Properties predicted by machine learning for known or invented materials:

Ni₃Sn₄(001) contact on AlGaN₂(010) [wurtzite (10-10)], fit 2
functional: ML-r2SCAN+rVV10 with HSE06 band edges
remark: this method failed a lab check
φBn: 2.2 eV

TiIr₃(100) contact on NiO(100)
functional: ML-r2SCAN+rVV10 with HSE06 band edges
remark: this method failed a lab check
φBn: 2.5 eV

Ta₂N(0001) contact on Zr₂N₂S(0001)
functional: ML-r2SCAN+rVV10 with HSE06 band edges
remark: this method failed a lab check
φBn: -0.2 eV

Bi(01-12) contact on AlNbO₄(20-1)
functional: ML-r2SCAN+rVV10 with HSE06 band edges
remark: this method failed a lab check
φBn: 2.2 eV

MoP(0001) contact on TlI(001)
functional: ML-r2SCAN+rVV10 with HSE06 band edges
remark: this method failed a lab check
φBn: 0.6 eV

TaSb₂(20-1) contact on Y₃GaO₆(110)
functional: ML-r2SCAN+rVV10 with HSE06 band edges
remark: this method failed a lab check
φBn: 2.5 eV

NiSi(001) contact on CaO₂H₂(0001)
functional: ML-r2SCAN+rVV10 with HSE06 band edges
remark: this method failed a lab check
φBn: 2.0 eV

Sr(10-11) contact on Cs₂TeCl₆(100)
functional: ML-r2SCAN+rVV10 with HSE06 band edges
remark: this method failed a lab check
φBn: 0.9 eV

CuTe(001) contact on Sb₂Se₃(101), fit 2
functional: ML-r2SCAN+rVV10 with HSE06 band edges
remark: this method failed a lab check
φBn: 0.4 eV

P-6m2 MoP(0001) on Fd-3m Lu2Sn2O7(110)
functional: ML-r2SCAN+rVV10 with HSE06 band edges
remark: this method failed a lab check
φBn: 1.0 eV

Hf₃AlN(001) contact on Pr₂TiO₅(100) [Pnma]
functional: ML-r2SCAN+rVV10 with HSE06 band edges
remark: this method failed a lab check; 4f levels left out
φBn: 0.7 eV

Fm-3m Ag(100) on P21/c NdNO4(010)
functional: ML-r2SCAN+rVV10 with HSE06 band edges
remark: this method failed a lab check; 4f levels left out
φBn: 1.0 eV

TiC(100) contact on Se(10-10)
functional: ML-r2SCAN+rVV10 with HSE06 band edges
remark: this method failed a lab check
φBn: 1.0 eV

PtGe(101) contact on SrTe(100)
functional: ML-r2SCAN+rVV10 with HSE06 band edges
remark: this method failed a lab check
φBn: 1.1 eV

C2/m Nb2Se(001) on R-3 BaSnF6(01-12)
functional: ML-r2SCAN+rVV10 with HSE06 band edges
remark: this method failed a lab check
φBn: 0.8 eV

TiH₂(101) contact on ZnCN₂(110)
functional: ML-r2SCAN+rVV10 with HSE06 band edges
remark: this method failed a lab check
φBn: 2.5 eV